# Estimates from a network trained on simulations (not simulated directly)

| Compound | Space group | Case | Method | Remark | Result |
|---|---|---|---|---|---|
| orthorhombic K₅OBrCl₂ | Immm | - | ML-r²SCAN+rVV10 | - | estimated band gap 1.48 eV |
| monoclinic NaIn₂TaO₆ (sodium indium tantalum oxide) | P2₁/c | - | ML-r2SCAN meta-GGA | - | electron band mass 0.41 m_e |
| cubic SrThIr₄ intermetallic | F4̄3m | neutral Sr vacancy, Sr-rich | ML-r2SCAN meta-GGA | - | formation energy 1.99 eV |
| rhombohedral Mg₄Pd₂ScAg intermetallic | R3̄m | - | ML-r2SCAN meta-GGA | - | unscreened plasma frequency 5.28 eV |
| beta-NaAlO₂ | - | - | ML-r2SCAN meta-GGA | - | isotope-pure κ_ph at T = 300 K, averaged over directions (BTE, r2SCAN) 9.7 W/m-K |
| Cu7Pt9SeS28 | P63mc | - | ML-r²SCAN+rVV10 | - | E_form -0.32 eV per atom |
| amorphous Ge–As–Te–S (30 at.% Ge, 15 at.% As, 14 at.% Te and 41 at.% S) | - | - | ML-r²SCAN+D3 | a learned potential made the glass | formation energy per atom -0.11 eV per atom |
| triclinic Y₁₆Al₁₅CrO₄₈ (yttrium aluminum chromium oxide) | P1̄ | - | ML-r2SCAN meta-GGA | - | effective mass of holes 15.3 m_e |
| TaN(101̄0) [P6̄m2]/GaF₃(101̄4) [R3̄c] junction | - | - | ML-r²SCAN+rVV10 | this method failed a lab check | work of separation W_sep 1.08 J/m² |
| VN(100) [Fm3̄m]/InAs(100) [F4̄3m] junction | - | - | ML-r²SCAN+rVV10 | this method failed a lab check | work of separation W_sep 0.90 J/m² |
| hexagonal Nb₆GaCo intermetallic | P6̄m2 | - | ML-r2SCAN meta-GGA | - | unscreened plasma frequency 2.94 eV |
| TiS on AlGaN2(10-10) | - | - | ML-r2SCAN meta-GGA | - | interfacial energy 0.57 J/m² |
| β-Al₁.₅Ga₀.₅O₃/β-Al₁.₅In₀.₅O₃ (substrate: β-Al₀.₂₅Ga₁.₇₅O₃(2̄01)) | - | - | an ML model of a dielectric-dependent hybrid + SOC | this method failed a lab check | ΔE_v (β-Al₁.₅Ga₀.₅O₃ relative to β-Al₁.₅In₀.₅O₃) -0.34 eV |
| cubic SrO (strontium oxide) | Fm3̄m | interstitial Sr (Srᵢ) diffusion, ion charge: 2, path: the easiest | ML-r²SCAN on a learned potential's paths | - | diffusion barrier 0.58 eV |
| orthorhombic Ho₂MgSiO₆ | Pmc2₁ | - | ML-HSE06 hybrid DFT | - | ε_inf 3.27 |
| amorphous Ga36Si19Se45 | - | - | ML-r2SCAN meta-GGA | a learned potential made the glass | static relative permittivity 12.6 |
| YNb8Ga4Ge6Ru2 | Fmm2 | - | ML-r2SCAN meta-GGA | - | E_form -0.51 eV per atom |
| monoclinic Mg₂TaN₃ (magnesium tantalum nitride) | C2/c | Mg-site Li, in the growth that favours it most | ML-r²SCAN with HSE06 band edges | further charges may be stable | defect formation energy at mid-gap 0.85 eV |
| monoclinic Sr₂TbMoO₆ (strontium terbium molybdenum oxide) | C2/m | - | ML-r²SCAN and HSE06 | - | ε_inf 4.41 |
| cubic Mn | Im3̄m | single rhodium impurity atom | ML-r2SCAN meta-GGA | - | solution energy referenced to the solute's elemental chemical potential -0.89 eV |
| Ca4AgSnN2 | Amm2 | - | ML-r2SCAN meta-GGA | - | E_form -0.77 eV per atom |
| orthorhombic Hf₂O(AsO₄)₂(010) surface | Cmce | - | ML-r2SCAN meta-GGA | - | specific surface energy 0.79 J/m² |
| monoclinic Mg₉Pd₂RuO₁₅ (magnesium palladium ruthenium oxide) | C2/m | - | ML-r2SCAN meta-GGA | without LO-TO splitting | ω_max(Γ) 665 cm^-1 |
| monoclinic KNiB₂(PO₄)₃·2H₂O | C2/c | at 300 K | ML-r²SCAN+U | - | isotopically pure lattice thermal conductivity 2.03 W/m-K |
| triclinic HoCuW₂O₈ (holmium copper tungsten oxide) | P1̄ | - | ML-HSE06 hybrid DFT | - | ε_inf 4.48 |
| Hf₂Ni contact to Ge(001) | - | - | ML-r2SCAN meta-GGA | - | interfacial energy 0.00 J/m² |
| monoclinic AlTi₂Se₄ (aluminum titanium selenide) | Pm | - | ML-r²SCAN+rVV10 | - | compression modulus 51.2 GPa |
| orthorhombic Pd₉Si (palladium silicide) | Cmmm | (021) surface | ML-r2SCAN meta-GGA | - | E_vac − E_F 4.94 eV |
| YCuO₂(112̄2) [P6₃/mmc]/GaP(100) [F4̄3m] junction | - | - | ML-r²SCAN+rVV10 | this method failed a lab check | work of separation W_sep 1.56 J/m² |
| tetragonal LiPrSb (lithium praseodymium antimonide) | P4/nmm | - | ML-r2SCAN meta-GGA | 4f levels left out | estimated band gap 0.00 eV |
| NbSiSe | P4/nmm | - | ML-r2SCAN meta-GGA | - | estimated band gap 0.00 eV |
| hexagonal LiSc₄Cr₆B₁₀ (lithium scandium chromium boride) | P6/mmm | - | ML-r2SCAN meta-GGA | - | intrinsic resistivity at 300 K 67 micro-ohm cm |